A fitted model's guesses for known or invented materials:

orthorhombic TiLiOF in #42; ML-HSE; estimated band gap: 1.57 eV
monoclinic LaTe2F11 in #12; ML-HSE; estimated band gap: 6.60 eV
rhombohedral Al2Mg2Y2N5Cl in #166; ML-DD-r2SCANH with spin-orbit coupling; estimated band gap: 3.41 eV
monoclinic In2TeS2 in #9; ML-HSE; estimated band gap: 1.92 eV
tetragonal Mn4Nd8Mg5O21 in #87; ML-HSE (remark: 4f levels left out); estimated band gap: 3.00 eV
tetragonal SnBaK2O4 in #82; ML-HSE; estimated band gap: 4.15 eV
orthorhombic TiBi2O5 in #36; an ML model of an optimally tuned hybrid with spin-orbit coupling; estimated band gap: 4.13 eV
trigonal MoW2Br4S2 in #156; ML-HSE; estimated band gap: 1.77 eV
orthorhombic MnCaHF3 in #71; ML-HSE; estimated band gap: 4.67 eV
rhombohedral BiSrRaBaTe6 in #160; ML-HSE; estimated band gap: 0.00 eV
MoW2Se4S2 in P-1; ML-G0W0 with spin-orbit coupling; estimated band gap: 1.19 eV
BaAl2HfO6 in P-1; ML-HSE; estimated band gap: 6.13 eV
tetragonal SnTi2O6 in #136; ML-DD-r2SCANH with spin-orbit coupling; estimated band gap: 3.72 eV
hexagonal CrLa3Ca4P3S6 in #194; ML-HSE; estimated band gap: 0.51 eV
SrV6Co6H3O27 in I-4m2; ML-HSE; estimated band gap: 2.58 eV
orthorhombic tin(II) bromide in #58; ML-HSE; estimated band gap: 2.85 eV
Pd5SnSi in P4/mmm; ML-HSE; estimated band gap: 0.00 eV
cubic V5Sr3O12 in #230; ML-HSE; estimated band gap: 1.62 eV
Eu(OH)Br in C2/m; ML-HSE; estimated band gap: 2.52 eV
tetragonal Ca2N3Br in #127; ML-HSE; estimated band gap: 2.65 eV
triclinic Cu2Cs2Te2P2S11 in #2; ML-HSE; estimated band gap: 2.19 eV
Tl2Ag2GeSe4 in Ibam; ML-GW (G₀W₀@HSE06); estimated band gap: 1.36 eV
trigonal ordered Na0.5Li0.5AuSn2Te2Se in #156; ML-HSE; estimated band gap: 0.48 eV
trigonal IrRhAgO6 in #163; ML-HSE; estimated band gap: 0.00 eV